# A fitted model's guesses for possibly hypothetical materials (not first-principles results)

crystal	method	result
cubic CdS(110)/Cu₂ZnSnSe₄(001) heterostructure	ML-r²SCAN+rVV10 with HSE06 band edges	band offset VBM(CdS) − VBM(Cu₂ZnSnSe₄) -1.13 eV
MoSe₂(0001)/Ca₂ZnN₂(110) heterostructure	ML-r²SCAN+rVV10 with HSE06 band edges	band offset VBM(MoSe₂) − VBM(Ca₂ZnN₂) -0.52 eV